ML-DFT-r2SCAN predicts that HfBa3Se5 [C2/c, #15] has a static dielectric constant κ of 21.3.
ML-r2SCAN+U, with HSE06's ε∞ predicts that V4NiCuO12 [P-1, #2] has a static dielectric constant κ of 10.8.
ML-DFT-r2SCAN gives Ca4AcO10B3 [P63/m, #176] a static dielectric constant κ of 11.6.
ML-DFT-HSE06 predicts that Sc2CaGeO6 [P21/c] has a static dielectric constant κ of 20.8.
ML-DFT-r2SCAN gives GdCuW2O8 [P2/c] a static dielectric constant κ of 18.6.
ML-r2SCAN+U and HSE06 gives BiCoO5P [Ibca, #73] a static dielectric constant κ of 15.7.
ML-r2SCAN+U+rVV10 and HSE06 predicts that CoP2F12 [P-1, #2] has a static dielectric constant κ of 4.00.
ML-r2SCAN+U and HSE06 gives Bi3FeLa4O12 [P-1, #2] a static dielectric constant κ of 35.2.
ML-DFT-r2SCAN predicts that Al4CdAs4S [R3m, #160] has a static dielectric constant κ of 10.1.
ML-DFT-r2SCAN predicts that Sc2ZrO5 [C2/c] has a static dielectric constant κ of 22.9.
ML-r2SCAN and r2SCAN+rVV10 predicts that K2NaInAs2 [Ibam] has a static dielectric constant κ of 11.8.
ML-DFT-r2SCAN predicts that InCd2BiO6 [R3, #146] has a static dielectric constant κ of 15.4.
ML-DFT-r2SCAN gives SnAgHo3S7 [P63, #173] a static dielectric constant κ of 15.9.
ML-DFT-r2SCAN gives AlCu5O4 [P-3m1, #164] a static dielectric constant κ of 11.3.
ML-r2SCAN and HSE06 predicts that Be4GeSiSe4 [R3m, #160] has a static dielectric constant κ of 8.6.
ML-DFT-HSE06 predicts that Nb3Al11O24 [P1, #1] has a static dielectric constant κ of 14.8.
ML-DFT-r2SCAN predicts that Sn3Br4F8 [P21/c, #14] has a static dielectric constant κ of 6.18.
ML-r2SCAN+U and HSE06 gives K6Li4Ti3CoF24 [P2/c] a static dielectric constant κ of 8.5.
ML-r2SCAN and r2SCAN+rVV10 gives Zn3Cd2S5 [Fmm2, #42] a static dielectric constant κ of 8.7.
ML-r2SCAN0 predicts that Ca2GeO4 [Cmc21, #36] has a static dielectric constant κ of 13.7.
ML-DFT-r2SCAN predicts that WNb3RbO11 [Cm, #8] has a static dielectric constant κ of 39.3.
ML-r2SCANh gives BiSbO4 [Cc, #9] a static dielectric constant κ of 23.7.
ML-DFT-r2SCAN gives CaTa2O11Sb2 [C2/c, #15] a static dielectric constant κ of 21.6.
ML-r2SCAN and r2SCAN+rVV10 gives C20H19N [P-1] a static dielectric constant κ of 3.71.
ML-r2SCAN+rVV10 and HSE06 gives HgBiRbTe3 [Cmcm, #63] a static dielectric constant κ of 39.2.
ML-DFT-r2SCAN predicts that ZnSeO3 [Pbca, #61] has a static dielectric constant κ of 8.7.
ML-DFT-r2SCAN gives Sr2Co2GeBi2O10 [P1, #1] a static dielectric constant κ of 22.6.
ML-r2SCAN+U and HSE06 predicts that Cr(AgF4)F [C2/c] has a static dielectric constant κ of 6.39.
ML-DFT-r2SCAN gives Ca2HfZrO6 [P21/c] a static dielectric constant κ of 31.9.
ML-r2SCAN+rVV10 predicts that Sn15SiS32 [R-3m, #166] has a static dielectric constant κ of 13.0.
ML-DFT-r2SCAN predicts that Be2Na2Si3O9 [Pnma, #62] has a static dielectric constant κ of 5.45.
ML-r2SCAN and HSE06 predicts that IrSr3O6 [P21/c, #14] has a static dielectric constant κ of 16.6.